# ML estimates for possibly hypothetical materials (not calculations)

| formula | space group | case | method | remark | (1+/0) CTL above the VBM [eV] |
|---|---|---|---|---|---|
| Hf2InSb2RhO12 | I4mm | Sn atom occupying an In lattice site (Sn_In) | ML-DD-RSH-CAM | further charges may be stable | 3.7 |
| LaAcO2Se | I4mm | interstitial H | ML-r²SCAN with HSE06 band edges | further charges may be stable | 2.2 |